Surrogate-model predictions for materials that may not exist.

Calculations on P63/mmc Ru(10-10) on Pnna BiNbO4(010) with ML-r2SCAN+rVV10 with HSE06 band edges (remark: this method failed a lab check) yield a hole Schottky barrier of 2.71 eV. Calculations on a P6₃/mmc C(0001) contact on Fm-3m MnSe(100) with ML-r2SCAN+rVV10 with HSE06 band edges (remark: this method failed a lab check) yield a hole Schottky barrier of 0.51 eV. Calculations on I41/amd Zr9S2(110) on R-3c InF3(01-12) with ML-r2SCAN+rVV10 with HSE06 band edges (remark: this method failed a lab check) yield a hole Schottky barrier of 6.24 eV. Calculations on a P-42₁c Pd₄Se(100) contact on R3m GeTe(11-20) with ML-r2SCAN+rVV10 with HSE06 band edges (remark: this method failed a lab check) yield a hole Schottky barrier of 0.04 eV. With ML-r2SCAN+rVV10 with HSE06 band edges, we obtain for a P6/mmm LaCu₂(10-10) contact on I4/mmm K₂MgH₄(001) (remark: this method failed a lab check) a hole Schottky barrier of 3.18 eV. With ML-r2SCAN+rVV10 with HSE06 band edges, we obtain for a Pnma PdSi(011) contact on P6₃/mmc WS₂(0001) (remark: this method failed a lab check) a hole Schottky barrier of 0.91 eV. Calculations on a Pmmn Ag₃Sn(100) contact on P6₃mc CdS(11-20) with ML-r2SCAN+rVV10 with HSE06 band edges (remark: this method failed a lab check) yield a hole Schottky barrier of 1.79 eV. With ML-r2SCAN+rVV10 with HSE06 band edges, we obtain for a Cmcm ZrSi₂(010) contact on P2₁ Te₂O₅(001) (remark: this method failed a lab check) a hole Schottky barrier of 2.79 eV. Calculations on an I4/mcm Ta₂Si(101) contact on F-43m BeTe(100), coincidence cell 2 with ML-r2SCAN+rVV10 with HSE06 band edges (remark: this method failed a lab check) yield a hole Schottky barrier of 0.83 eV. With ML-r2SCAN+rVV10 with HSE06 band edges, we obtain for a Cmcm Nb₂B₃(010) contact on R-3m RbTmS₂(0001) (remark: this method failed a lab check; 4f levels left out) a hole Schottky barrier of 0.31 eV. Calculations on a Pnma NiSi(001) contact on R-3m SrNiF₆(11-20) with ML-r2SCAN+rVV10 with HSE06 band edges (remark: this method failed a lab check) yield a hole Schottky barrier of 3.35 eV. With ML-r2SCAN+rVV10 with HSE06 band edges, we obtain for P63/mmc Ta3AlC2(0001) on R3m GeTe(11-20) (remark: this method failed a lab check) a hole Schottky barrier of 0.36 eV. Calculations on a Pm-3m FeRh(111) contact on P-3m1 ZrS₂(0001) with ML-r2SCAN+rVV10 with HSE06 band edges (remark: this method failed a lab check) yield a hole Schottky barrier of 1.43 eV. Calculations on a Cmcm ScSi(111) contact on P-4m2 Si₃Ge(210) [diamond structure (310)] with ML-r2SCAN+rVV10 with HSE06 band edges (remark: this method failed a lab check) yield a hole Schottky barrier of 0.34 eV. With ML-r2SCAN+rVV10 with HSE06 band edges, we obtain for a P4₂/mnm IrO₂(100) contact on P-3m1 La₂O₂Se(01-11) (remark: this method failed a lab check) a hole Schottky barrier of 0.97 eV. Calculations on a P-6m2 TaN(10-10) contact on P2₁/m ZrS₃(001) with ML-r2SCAN+rVV10 with HSE06 band edges (remark: this method failed a lab check) yield a hole Schottky barrier of 1.16 eV. Calculations on a P6₄22 TaSi₂(10-10) contact on F-43m GaN(100), coincidence cell 2 with ML-r2SCAN+rVV10 with HSE06 band edges (remark: this method failed a lab check) yield a hole Schottky barrier of 2.12 eV. With ML-r2SCAN+rVV10 with HSE06 band edges, we obtain for a Fm-3m Au(110) contact on P4₂/mnm MgF₂(100) (remark: this method failed a lab check) a hole Schottky barrier of 6.66 eV. Calculations on a Pm-3m YZn(100) contact on Pca2₁ ZrO₂(210) with ML-r2SCAN+rVV10 with HSE06 band edges (remark: this method failed a lab check) yield a hole Schottky barrier of 4.64 eV. With ML-r2SCAN+rVV10 with HSE06 band edges, we obtain for a Fm-3m TiC(100) contact on P-3m1 Ho₂O₂Se(0001) (remark: this method failed a lab check; 4f levels left out) a hole Schottky barrier of 1.07 eV. With ML-r2SCAN+rVV10 with HSE06 band edges, we obtain for Fm-3m NdS(100) on R-3m RbLaS2(10-14) (remark: this method failed a lab check; 4f levels left out) a hole Schottky barrier of 3.15 eV. Calculations on a Fm-3m NbN(100) contact on C2/c Ta₂O₅(110) with ML-r2SCAN+rVV10 with HSE06 band edges (remark: this method failed a lab check) yield a hole Schottky barrier of 4.00 eV. Calculations on a Pm-3m TmIn₃(111) contact on R-3m CdCl₂(0001) with ML-r2SCAN+rVV10 with HSE06 band edges (remark: this method failed a lab check; 4f levels left out) yield a hole Schottky barrier of 4.67 eV. With ML-r2SCAN+rVV10 with HSE06 band edges, we obtain for a P4/mmm Ba₂Nb₅O₉(001) contact on R-3m YOF(0001), coincidence cell 2 (remark: this method failed a lab check) a hole Schottky barrier of 4.97 eV. Calculations on a Pnnm CrB₄(101) contact on Pm-3m ScF₃(110) with ML-r2SCAN+rVV10 with HSE06 band edges (remark: this method failed a lab check) yield a hole Schottky barrier of 6.22 eV. Calculations on an I4/mmm TiAl₃(112) contact on P6₃/mmc WS₂(0001) with ML-r2SCAN+rVV10 with HSE06 band edges (remark: this method failed a lab check) yield a hole Schottky barrier of 0.95 eV. With ML-r2SCAN+rVV10 with HSE06 band edges, we obtain for Pm-3m TmMg(110) on I-42d CuInS2(110) (remark: this method failed a lab check; 4f levels left out) a hole Schottky barrier of 1.23 eV. With ML-r2SCAN+rVV10 with HSE06 band edges, we obtain for a P4/mmm CoPt(100) contact on P4/mmm K₂PdCl₄(201) (remark: this method failed a lab check) a hole Schottky barrier of 2.51 eV. Calculations on P63/mmc Ti(0001) on P2/c GdTaO4(11-1) with ML-r2SCAN+rVV10 with HSE06 band edges (remark: this method failed a lab check; 4f levels left out) yield a hole Schottky barrier of 4.58 eV. Calculations on a P6₃/mmc Mg(0001) contact on I4₁/a CaWO₄(001) with ML-r2SCAN+rVV10 with HSE06 band edges (remark: this method failed a lab check) yield a hole Schottky barrier of 5.15 eV. Calculations on a P6/mmm NbAu₂(10-10) contact on I-42m Cu₂CdGeTe₄(110) with ML-r2SCAN+rVV10 with HSE06 band edges (remark: this method failed a lab check) yield a hole Schottky barrier of 0.33 eV. With ML-r2SCAN+rVV10 with HSE06 band edges, we obtain for a Pm-3m ScAl₃(100) contact on I-42d AgAlTe₂(110) (remark: this method failed a lab check) a hole Schottky barrier of 1.05 eV.